Surrogate-model predictions

Within ML-predicted r²SCAN+rVV10, tetragonal Cu₂HgGeS₄ (110)/cubic NaCl (100) is found to have an interface separation energy of 0.2 J m⁻².

Within ML-predicted r²SCAN+rVV10, Fm-3m Co(111) on Fm-3m SrF2(111) (remark: this method failed a lab check: work of separation) is found to have an interface separation energy of 0.5 J m⁻².

Within ML-predicted r²SCAN+rVV10, R-3m Ti5Al2C3(0001) on Pa-3 PdSb2(111) is found to have an interface separation energy of 3.3 J m⁻².

fcc Cu (110)/hexagonal TaSi₂ (101̄1) was studied in ML-predicted r²SCAN+rVV10, where its interface separation energy equals 3.4 J m⁻².

I4/mmm Ba2ZnN2(101) on P42/mnm MgF2(100) was studied in ML-predicted r²SCAN+rVV10, where its interface separation energy equals 0.3 J m⁻².

Within ML-predicted r²SCAN+rVV10, P21212 Pd7Se4(110) on R-3 Ba2BiSbO6(10-11) (remark: this method failed a lab check: work of separation) is found to have an interface separation energy of 1 J m⁻².

Within ML-predicted r²SCAN+rVV10, P-3m1 MgI2(0001) on P21 Te2O5(001) is found to have an interface separation energy of 0.2 J m⁻².

Within ML-predicted r²SCAN+rVV10, rhombohedral Sb₂Te₃ (0001)/cubic SnTe (111) is found to have an interface separation energy of 0.4 J m⁻².

orthorhombic Ag₂SeO₄ (001)/trigonal La₂O₃ (0001) was studied in ML-predicted r²SCAN+rVV10, where its interface separation energy equals 0.9 J m⁻².

Within ML-predicted r²SCAN+rVV10, Cmcm Fe3Al2Si4(010) on P63/mmc Mg(10-11) is found to have an interface separation energy of 2 J m⁻².

Within ML-predicted r²SCAN+rVV10, cubic GaSb (100)/orthorhombic Zn₂SnO₄ (001) [spinel (100)] is found to have an interface separation energy of 1.5 J m⁻².

Within ML-predicted r²SCAN+rVV10, NaTl-type LiGa (100)/anti-ThCr2Si2-type Gd₂BiO₂ (001) is found to have an interface separation energy of 1.6 J m⁻².

hexagonal Be (0001)/orthorhombic Pb₃O₄ (110) was studied in ML-predicted r²SCAN+rVV10 (remark: this method failed a lab check: work of separation), where its interface separation energy equals 0.9 J m⁻².

Within ML-predicted r²SCAN+rVV10, hexagonal Y₅Ge₃ (101̄0)/CsCl-type TbZn (110) is found to have an interface separation energy of 2.3 J m⁻².

Fd-3m Pd13Te3(100) on Pm-3m YPd3(100) was studied in ML-predicted r²SCAN+rVV10, where its interface separation energy equals 3.3 J m⁻².

hexagonal Ta₂AlC (0001)/C49 ZrSi₂ (010) was studied in ML-predicted r²SCAN+rVV10, where its interface separation energy equals 5.4 J m⁻².